Surrogate-model predictions

Y₃Ge₅(010)/Fe(110) stack
functional: ML-estimated r²SCAN+rVV10
work of separation (WoS): 2.91 J m⁻²

YNi₂(100)/V₂AlC(0001) stack
functional: ML-estimated r²SCAN+rVV10
work of separation (WoS): 4.12 J m⁻²

Mo₂C(010)/CaGeN₂(100) stack
functional: ML-estimated r²SCAN+rVV10
remark: this method failed a lab check: work of separation
work of separation (WoS): 3.27 J m⁻²

DyH₂(111)/Zr₂InN(0001) stack
functional: ML-estimated r²SCAN+rVV10
work of separation (WoS): 2.27 J m⁻²